Surrogate-model predictions

Crystal, Space group, System, Theory, Remark, Result
tetragonal SrTiO3, -, Ge–F complex (Ge_Sr–F_O), ML-estimated HSE06, shallow levels aren't counted, (+3/+1) charge transition level above the VBM 2.26 eV
3C-SiC, -, In–C complex (In_C–C_Si), estimated HSE06, -, complex binding energy (positive means attraction) for (C_Si–In_C)′ formed from C_Si^{×} + In_C′ 1.82 eV
anatase (TiO2), -, P–Nb complex (P_Ti–Nb_Ti), ML-predicted HSE06, shallow levels aren't counted, (+2/0) charge transition level above the VBM 3.56 eV
C, Fd-3m, interstitial Cu next to interstitial Na, ML-predicted HSE06, shallow levels aren't counted, (+1/0) charge transition level above the VBM 3.07 eV
β-Si3N4, -, Zr–Ti complex (Zr_Si–Ti_Si), surrogate HSE06, shallow levels aren't counted, (-1/-2) charge transition level above the VBM 4.7 eV
2H-MoS2, P63/mmc, Y on Mo's site next to a vacancy of Mo, ML-predicted HSE06, shallow levels aren't counted, (-1/-2) charge transition level below the CBM 0.83 eV
zinc-blende InP, F-43m, La on In's site next to S on P's site, surrogate HSE06, -, complex binding energy (positive means attraction) for (La_In–S_P)^{•} formed from La_In^{×} + S_P^{•} 0.15 eV
zinc-blende GaSb, -, "P_i migration, -1 charge state", ML-predicted r2SCAN, -, migration barrier 0.84 eV
wurtzite ZnO, -, "In_i migration, +3 charge state", estimated r2SCAN, -, migration barrier 1.13 eV
wurtzite BeO, -, Na–Lu complex (Na_Be–Lu_Be), ML-HSE06, shallow levels aren't counted, (+2/+1) charge transition level above the VBM 0.14 eV
corundum (Al2O3), -, Cu–Zr complex (Cu_i–Zr_Al), ML-predicted HSE06, shallow levels aren't counted, acceptor ionization energy (0/-1) 7.24 eV
tetragonal SnO, -, In–Ge complex (In_Sn–Ge_Sn), ML-estimated HSE06, -, complex binding energy (positive means attraction) for EF at the VBM 0.09 eV
hexagonal La2O3, "P-3m1, no. 164", Ni–Ni complex (Ni_i–Ni_i), ML-predicted HSE06, -, complex binding energy (positive means attraction) for (Ni_i–Ni_i)^{•} formed from Ni_i^{×} + Ni_i^{•} 0.38 eV
α-quartz SiO2, "P3221, no. 154", Cr–Li complex (Cr_i–Li_Si), ML-estimated HSE06, shallow levels aren't counted, acceptor ionization energy (0/-1) 3.25 eV
wurtzite GaN, P63mc, La on Ga's site next to a vacancy of N, ML-HSE06, -, complex binding energy (positive means attraction) for (La_Ga–V_N)^{•••} formed from La_Ga^{×} + V_N^{•••} 1.42 eV
ZrSiO4, I41/amd, Ag on Si's site next to Sn on Si's site, ML-HSE06, shallow levels aren't counted, (+1/0) charge transition level above the VBM 0.58 eV
ferroelectric orthorhombic HfO2, -, W–Ca complex (W_Hf–Ca_Hf), surrogate HSE06, -, complex binding energy (positive means attraction) for (Ca_Hf–W_Hf)′ formed from Ca_Hf′′ + W_Hf^{•} 0.57 eV
ZrN, Fm-3m, "Ge migration by the vacancy mechanism, rock-salt, on N's site, paired with a vacancy of N", ML-estimated r2SCAN, -, migration barrier 3.93 eV
tetragonal ZrO2, -, "Ga_i migration, -1 charge state", ML-predicted r2SCAN, -, migration barrier 1.2 eV
InGaZnO4, "P2/m, no. 10", "Hf–Ag complex (Hf_In–Ag_In), ordered alloy phase", ML-HSE06, -, complex binding energy (positive means attraction) for (Ag_In–Hf_In)′ formed from Ag_In′′ + Hf_In^{•} 0.86 eV
cubic In2O3, -, Li–Ga complex (Li_i–Ga_O), ML-predicted HSE06, -, complex binding energy (positive means attraction) for (Ga_O–Li_i)^{••••••} formed from Ga_O^{•••••} + Li_i^{•} -1.18 eV
zinc-blende CdTe, -, "Re_i migration, +2 charge state", estimated r2SCAN, -, migration barrier 0.97 eV
beta-Ga2O3, -, Mn–F complex (Mn_i–F_O), surrogate HSE06, shallow levels aren't counted, (+2/+1) charge transition level above the VBM 3.12 eV
HfZrO4, "Pc, no. 7", "Fe–Zn complex (Fe_i–Zn_Hf), ordered alloy phase", surrogate HSE06, -, complex binding energy (positive means attraction) for (Zn_Hf–Fe_i)′′′′ formed from Zn_Hf′′ + Fe_i′′ 0.37 eV
wurtzite AlN, P63mc, B on Al's site next to La on Al's site, ML-estimated HSE06, -, complex binding energy (positive means attraction) for (B_Al–La_Al)^{•} formed from B_Al^{•} + La_Al^{×} 0.98 eV
GaP, F-43m, "Be migration by the interstitial mechanism, zinc-blende, charge 0", ML-estimated HSE06, -, migration barrier 0.82 eV
cubic BAs, F-43m, Hf on B's site next to Li on B's site, ML-predicted HSE06, -, complex binding energy (positive means attraction) for neutral defects 2.17 eV
rock-salt MgO, -, Mg–Fe complex (Mg_O–Fe_Mg), surrogate HSE06, -, complex binding energy (positive means attraction) for (Fe_Mg–Mg_O)^{•••} formed from Fe_Mg^{•} + Mg_O^{••} 0.8 eV
Si-I, -, defect pair of a vanadium substitutional and a S substitutional, ML-HSE06, -, complex binding energy (positive means attraction) for (S_Si–vanadium_Si)^{×} formed from S_Si^{×} + vanadium_Si^{×} 1.57 eV
zinc-blende ZnS, -, "F_i migration, +1 charge state", ML-predicted HSE06, -, migration barrier 1.8 eV
zinc-blende GaAs, -, Sc–Na complex (Sc_Ga–Na_Ga), ML-HSE06, shallow levels aren't counted, acceptor ionization energy (0/-1) 0.17 eV
h-BN, -, F–B complex (F_N–B_N), estimated HSE06, -, complex binding energy (positive means attraction) for neutral defects 2.7 eV